Machine-learning estimates, not calculations

According to ML-HSE06, the Ga_C-P_C pair in cubic diamond (C) has a charge-conserving binding energy for Ga_C(-1) + P_C(+1) → Ga_C–P_C(0) of -0.34 eV. At the estimated HSE06 level, one O atom in place of a host N atom in the first coordination shell of the Re-on-Ga substitution in wurtzite GaN (remark: shallow levels aren't counted) shows a transition level above valence band (+1/0) of 2.32 eV. According to ML-predicted r2SCAN, Ru atom at an interstitial site with charge +1 in HfO2 (monoclinic) has a diffusion barrier of 3.08 eV. According to ML-estimated HSE06, a vacancy left by a missing Si atom as a nearest neighbour of a single Sn atom replacing C in 3C-SiC (F-43m) has a reaction energy gain for Sn_C(0) + v_Si(0) → Sn_C–v_Si(0) of 4.25 eV. At the ML-estimated HSE06 level, vanadium at an interstitial site paired with Ni at an interstitial site in diamond cubic silicon (Fd-3m, #227) (remark: shallow levels aren't counted) shows a transition level above valence band (+2/+1) of 0.29 eV. At the surrogate HSE06 level, the Be_Ga-N_O complex in InGaZnO4 (P2/m) (an ordered alloy) shows a charge-conserving binding energy for Be_Ga(-1) + N_O(+4) → Be_Ga–N_O(+3) of 2.59 eV. At the ML-estimated HSE06 level, the first-neighbour pair formed by the Y-on-Al substitution and the P_O substitutional defect in theta-Al2O3 shows a binding energy (positive if they attract) (Fermi level at the valence band's top) of 1.07 eV. At the estimated HSE06 level, the first-neighbour pair formed by Sn at a site normally held by Mo and Sc at a site normally held by Mo in 2H-MoS2 (P63/mmc) shows a binding energy (positive if they attract) (Sc_Mo(-1) + Sn_Mo(0) → Sc_Mo–Sn_Mo(-1)) of 0.12 eV. At the ML-r2SCAN level, Ga migration by the vacancy mechanism in CoSi2 (Fm-3m) (fluorite-type, on Si's site, paired with a vacancy of Si) shows a migration barrier of 2.07 eV. At the surrogate HSE06 level, the nearest-neighbour configuration of the S-on-O substitution and Sr on the Ga sublattice in β-Ga2O3 (remark: shallow levels aren't counted) shows a E(+1/-1) − E_VBM of 2.16 eV. At the ML-predicted HSE06 level, the N_Ge substitutional defect paired with one Y atom in place of a host Ge atom at nearest-neighbour distance in SiGe, ordered as zinc blende (the real alloy is random) (remark: shallow levels aren't counted) shows a ε(-1/-2) referenced to the valence band edge of 0.99 eV. According to ML-predicted HSE06, Be on Si's site next to Ge on Si's site in α-quartz SiO2 has a fixed-charge binding energy (q = 0) of 0.27 eV.